Estimated by a model fitted to DFT

monoclinic ZrO2 (P21/c), Y on Zr's site next to interstitial Cr / ML-estimated DFT-HSE06 (remark: shallow levels aren't counted) / transition level above valence band (+2/+1) 2.14 eV
carbon (Fd3̄m), Be–Cu complex (Be_C–Cuᵢ) / ML-estimated DFT-HSE06 (remark: shallow levels aren't counted) / transition level above valence band (0/-1) 1.53 eV
sinoite (disilicon dinitride oxide), Mo–N complex (Mo_Si–Nᵢ) / surrogate DFT-HSE06 (remark: shallow levels aren't counted) / transition level above valence band (-3/-4) 6.44 eV
bixbyite indium oxide, Ca–P complex (Ca_In–P_O) / surrogate DFT-HSE06 (remark: shallow levels aren't counted) / transition level above valence band (+2/0) 2.27 eV
alpha-quartz silica, Ga–I complex (Ga_Si–I_O) / estimated DFT-HSE06 (remark: shallow levels aren't counted) / transition level above valence band (0/-1) 7.1 eV
monoclinic HfO2 (P21/c), Ba on Hf's site next to interstitial O / estimated DFT-HSE06 (remark: shallow levels aren't counted) / transition level above valence band (+1/0) 0.84 eV
zinc-blende ZnS, Re–N complex (Re_Zn–Nᵢ) / ML-estimated DFT-HSE06 (remark: shallow levels aren't counted) / transition level above valence band (+1/0) 1.25 eV
germanium, Si–N complex (Si_Ge–Nᵢ) / surrogate DFT-HSE06 (remark: shallow levels aren't counted) / transition level above valence band (0/-1) 0.49 eV